This document contains no calculations or measurements, only machine-learned estimates of what each named method would give. Some random noise has been added.

Q: What is the ML-estimated r2SCAN+rVV10 work of separation for the Ga(010)/WSi2(101) (molybdenum disilicide structure) junction incorporating S at a coverage of 0.38 ML (remark: this method has passed no lab check, and failed one on pairs that react)? A: 1.53 J/m².
The ML-estimated HSE06 number for the neutral complex binding energy of AlN (P63mc) with one Co atom in place of a host Al atom sitting right next to interstitial Hf is about 5.1 eV.
Turning to the Sb-on-Si substitution paired with substitutional Zr on the Si site at nearest-neighbour distance in SiGe, ordered as zinc blende (the real alloy is random) (remark: all defects neutral), the ML-estimated HSE06 pair binding energy amounts to 0.52 eV.
With the ML-estimated r2SCAN+rVV10 functional, the work of adhesion (energy per area to part the interface into relaxed surfaces, leaving the impurity where the energy is lower) for an interface holding 4.1e14 O atoms per square centimetre between In(101) and tungsten carbide-type TaN(10-10) (remark: this method has passed no lab check, and failed one on pairs that react) works out to 1.4 J/m².
The entry for an overlayer of Ni(111) on MgGa2O4(001) (spinel structure) with 7.9e14 atoms/cm² of Cl at the buried interface (remark: this method failed a lab check: a work of adhesion's change between two substrates) records the ML-estimated r2SCAN+rVV10 relaxed work of adhesion as 0.4 J/m².
For a complex of Fe on the B sublattice and substitutional Ca on the B site at nearest-neighbour separation in cubic BN, ML-estimated HSE06 gives the binding energy (cost of moving the two defects far apart, all species neutral) as 0.3 eV.
Turning to N substituting for Si at the interface between CaPb3 (relaxed from COD 5910096) and Si(001) (remark: an idealized interface), the ML-estimated r2SCAN interfacial dopant segregation energy amounts to -2.3 eV.
For Cr(110) in contact with VN(110) (rock salt structure) across an interface containing Cl at an areal density of 7.0 nm^-2 (remark: this method has passed no lab check, and failed one on pairs that react), ML-estimated r2SCAN+rVV10 gives the work of adhesion (energy per area to part the interface into relaxed surfaces, leaving the impurity where the energy is lower) as about 0.74 J/m2.
For Ba occupying one Be site next to the B interstitial in BeO (P63mc), the ML-estimated HSE06 neutral-pair binding energy (positive when the pair is more stable than its separate neutral parts) is 1.4 eV.
The entry for an extra Fe atom between lattice sites at the Tl (hcp)/Si(001) interface (remark: an idealized interface) records the ML-estimated r2SCAN dopant segregation energy as about -0.76 eV.
For Be on the Zn sublattice and vanadium on the Zn sublattice in adjacent positions in the wurtzite ZnO lattice, we find the ML-estimated HSE06 pair stabilization energy (energy saved by combining two neutral defects into a neutral complex) to be about 0.9 eV.
In this work, the relaxed work of separation for the interface between NiAl(110) and rock salt-type TiC(110) containing P at an areal density of 8.8 nm^-2 (remark: not checked against measurements) at the ML-estimated r2SCAN level is 1.2 J/m².
Applied to Na on Si(110) with the Pt_i defect at the interface (remark: an idealized interface), ML-estimated r2SCAN gives the dopant segregation energy (positive if the dopant prefers the semiconductor interior to every interface site) as -2.0 eV.
The ML-estimated r2SCAN functional places the segregation energy (final minus initial energy as the dopant leaves the semiconductor interior for the best interface site) for an interface between Ru2Si (Co2Si type) and Ge(111) containing interstitial Cu (remark: an idealized interface) at -1.4 eV.
ML-estimated r2SCAN predicts the interfacial dopant segregation energy for an extra Ru atom between lattice sites at the Ge(110) face beneath a layer of Gd3Si5 (AlB2 type with ordered vacancies) (remark: an idealized interface) to be -5.08 eV.
If you need the work of separation (relaxed, with the impurity staying on whichever surface gives the lower energy) for Ce(001) on C40-type TaSi2(10-11) with 1.4e15 atoms/cm² of Mn where the two meet (remark: not checked against measurements), ML-estimated r2SCAN gives 3.12 J/m2.
In the case of one Cr atom in an interstitial position at the interface that Si(110) forms with Pt2Si (remark: an idealized interface), the segregation energy (final minus initial energy as the dopant leaves the semiconductor interior for the best interface site) from ML-estimated r2SCAN is -1.1 eV.
The neutral complex binding energy that ML-estimated HSE06 assigns to Bi occupying one Si site as a nearest neighbour of a single Hf interstitial in SiGe, ordered as zinc blende (the real alloy is random) is 0.25 eV.
